Properties predicted by machine learning for real and hypothetical materials (not calculations)

Al on Ge's site in LiCrGe2O6 in Cm (in the growth that favours it most) was studied in ML-r2SCAN with HSE06 band edges (remark: further charges may be stable), where its E_form (EF at midgap) equals 0.14 eV.
Within ML-r2SCAN with HSE06 band edges, a Li atom occupying a Be lattice site (Li_Be) in As4 Be1 Hf2 Mg1 in No. 82 (in the growth that favours it most) (remark: further charges may be stable) is found to have an E_form (EF at midgap) of 0.44 eV.
Within ML-r2SCAN with HSE06 band edges, a K atom occupying a Ba lattice site (K_Ba) in Ba1 O1 in No. 194 (in the growth that favours it most) (remark: further charges may be stable) is found to have an E_form (EF at midgap) of -0.78 eV.
A K self-interstitial (K_i) in As1 Br6 K1 Li2 in No. 148 (in the growth that favours it most) was studied in ML-r2SCAN+rVV10 with HSE06 band edges (remark: further charges may be stable), where its E_form (EF at midgap) equals 1.72 eV.
Within ML-r2SCAN with HSE06 band edges, a Na-on-K antisite (Na_K) in K1 Na2 O15 Ti6 Y1 in No. 74 (in the growth that favours it most) (remark: further charges may be stable) is found to have an E_form (EF at midgap) of 0.13 eV.
Within ML-r2SCAN+rVV10 with HSE06 band edges, a Br atom occupying an O lattice site (Br_O) in O3 Sn2 in No. 148 (in the growth that favours it most) (remark: further charges may be stable) is found to have an E_form (EF at midgap) of 1.72 eV.
A Ba vacancy defect (Vac_Ba) in Ba3 Cl1 In1 Se4 in No. 140 (in the growth that favours it most) was studied in ML-r2SCAN+rVV10 with HSE06 band edges (remark: further charges may be stable), where its E_form (EF at midgap) equals 0.18 eV.
Interstitial Cu in In2Ge2O7 in Fd-3m was studied in an ML model of the study of a defect (r2SCAN, against HSE06's band edges) (remark: further charges may be stable), where its defect formation energy for a midgap Fermi level, minimized over the allowed atomic chemical potentials equals 1.57 eV.
Within an ML model of the study of a defect (r2SCAN, against HSE06's band edges, with one trapped carrier's self-interaction removed), an Yb atom occupying a Sr lattice site (Yb_Sr) in Hf1 O4 Sr2 in No. 138 (remark: further charges may be stable) is found to have a defect formation energy for a midgap Fermi level, minimized over the allowed atomic chemical potentials of -0.03 eV.
Within ML-r2SCAN with HSE06 band edges, a La atom occupying a Ca lattice site (La_Ca) in Ca2 O8 Se3 in No. 2 (in the growth that favours it most) (remark: further charges may be stable) is found to have an E_form (EF at midgap) of 0.58 eV.
A Ca atom occupying an Al lattice site (Ca_Al) in Al7 Ga1 N8 in No. 8 (in the growth that favours it most) was studied in ML-r2SCAN with HSE06 band edges (remark: further charges may be stable), where its E_form (EF at midgap) equals 2.32 eV.
Within an ML model of the study of a defect (r2SCAN, against HSE06's band edges), Ag on Al's site in Zn2AlO2N in Cmc21 (remark: further charges may be stable) is found to have a defect formation energy for a midgap Fermi level, minimized over the allowed atomic chemical potentials of 5.41 eV.